Estimated by a model fitted to DFT

α-BeO, Cu interstitial defect adjacent to an O self-interstitial | ML-predicted HSE (remark: shallow levels aren't counted) | transition level above valence band (+1/0): 4.53 eV
monoclinic HfO2 (P2_1/c, monoclinic), Be at the Hf position adjacent to Ca at the Hf position | ML-estimated HSE (remark: shallow levels aren't counted) | transition level above valence band (-1/-2): 1.41 eV
quartz (SiO2) (P3_221, trigonal), P at the Si position adjacent to a H interstitial defect | surrogate HSE (remark: shallow levels aren't counted) | transition level above valence band (0/-2): 7.21 eV
C (Fd-3m, cubic), Ga substitutional adjacent to a N interstitial defect | ML-predicted HSE (remark: shallow levels aren't counted) | transition level above valence band (-1/-2): 4.35 eV
wurtzite AlN (P63mc), Si on Al's site next to interstitial Fe | surrogate HSE (remark: shallow levels aren't counted) | transition level above valence band (+2/+1): 2.71 eV
beta-Si3N4 (P6_3/m, hexagonal), Ga at the Si position adjacent to Sc at the Si position | estimated HSE (remark: shallow levels aren't counted) | transition level above valence band (+1/0): 0.05 eV
cubic BAs (F-43m, cubic), In at the B position adjacent to a vacant B site | ML-estimated HSE (remark: shallow levels aren't counted) | transition level above valence band (0/-1): 0.67 eV
ZB GaAs, Ga-on-As antisite defect adjacent to a Fe interstitial defect | ML-HSE (remark: shallow levels aren't counted) | transition level above valence band (+2/+1): 0.02 eV
rutile TiO2, La at the Ti position adjacent to a N interstitial defect | ML-HSE (remark: shallow levels aren't counted) | transition level above valence band (+3/+2): 0.48 eV
ZrHfO4 (Pc, monoclinic), In at the Zr position adjacent to La at the Hf position, chemically ordered alloy | ML-HSE (remark: shallow levels aren't counted) | transition level above valence band (+1/0): 0.58 eV
zinc-blende SiC, Co interstitial defect adjacent to a H interstitial defect | ML-predicted HSE (remark: shallow levels aren't counted) | transition level above valence band (+2/+1): 1.2 eV
2H-MoS2 (P63/mmc), Be on Mo's site next to Lu on Mo's site | estimated HSE (remark: shallow levels aren't counted) | transition level above valence band (-1/-2): 0.89 eV
monoclinic ZrO2 (P2_1/c, monoclinic), F interstitial defect adjacent to a Na interstitial defect | ML-HSE (remark: shallow levels aren't counted) | transition level above valence band (+1/0): 1.11 eV
ZnGaInO4 (P2/m, monoclinic), Li at the Zn position adjacent to Mg at the In position, chemically ordered alloy | ML-HSE (remark: shallow levels aren't counted) | transition level above valence band (0/-1): 0.61 eV
diamond cubic Si (Fd-3m), B on Si's site next to Ga on Si's site | ML-predicted HSE (remark: shallow levels aren't counted) | transition level above valence band (0/-1): 0.21 eV
hexagonal La2O3 (P-3m1), Ca on La's site next to Mg on La's site | ML-estimated HSE (remark: shallow levels aren't counted) | transition level above valence band (0/-2): 1.01 eV
2H-WSe2, Na at the W position adjacent to a vacant Se site | ML-estimated HSE (remark: shallow levels aren't counted) | transition level above valence band (-1/-2): 1.01 eV
zinc-blende GaP (F-43m), Cu on Ga's site next to interstitial Fe | surrogate HSE (remark: shallow levels aren't counted) | transition level above valence band (0/-1): 0.55 eV
zinc-blende GaSb (F-43m), Na on Ga's site next to a vacancy of Ga | ML-HSE (remark: shallow levels aren't counted) | transition level above valence band (0/-1): 0.07 eV
diamond-cubic Ge (Fd-3m), As on Ge's site next to interstitial Mn | ML-HSE (remark: shallow levels aren't counted) | transition level above valence band (+1/0): 0.59 eV
B4 ZnO, P at the O position adjacent to a vacant Zn site | ML-estimated HSE (remark: shallow levels aren't counted) | transition level above valence band (+3/+2): 1.08 eV
cubic Sc2O3 (Ia-3, cubic), Ga at the O position adjacent to Ga at the Sc position | ML-HSE (remark: shallow levels aren't counted) | transition level above valence band (+5/+3): 1.74 eV
rhombohedral perovskite AlLaO3, F at the O position adjacent to a La self-interstitial | ML-predicted HSE (remark: shallow levels aren't counted) | transition level above valence band (+2/+1): 5.04 eV
c-In2O3, Ca at the In position adjacent to Ca at the In position | ML-estimated HSE (remark: shallow levels aren't counted) | transition level above valence band (-1/-2): 1.41 eV
zinc-blende InP (F-43m), C on P's site next to interstitial Cr | estimated HSE (remark: shallow levels aren't counted) | transition level above valence band (+1/0): 0.83 eV
bixbyite Y2O3, Mg at the Y position adjacent to Zr at the Y position | ML-predicted HSE (remark: shallow levels aren't counted) | transition level above valence band (+1/0): 0.73 eV
Si2N2O (Cmc2_1, orthorhombic), F at the O position adjacent to S at the O position | estimated HSE (remark: shallow levels aren't counted) | transition level above valence band (+2/+1): 0.3 eV
wurtzite GaN (P6_3mc, hexagonal), In at the Ga position adjacent to Te at the N position | ML-HSE (remark: shallow levels aren't counted) | transition level above valence band (+2/+1): 0.25 eV
CuAu-I ordered GaInAs2, Sr at the Ga position adjacent to a F interstitial defect, chemically ordered alloy | ML-HSE (remark: shallow levels aren't counted) | transition level above valence band (0/-1): 0.35 eV
zinc-blende SiGe (F-43m, cubic), C at the Ge position adjacent to a N interstitial defect, chemically ordered alloy | surrogate HSE (remark: shallow levels aren't counted) | transition level above valence band (0/-1): 0.57 eV
MgO (Fm-3m, cubic), B at the Mg position adjacent to Ca at the Mg position | ML-HSE (remark: shallow levels aren't counted) | transition level above valence band (0/-1): 6.06 eV
cubic BN, Ga at the N position adjacent to Hf at the B position | ML-estimated HSE (remark: shallow levels aren't counted) | transition level above valence band (+1/0): 2.39 eV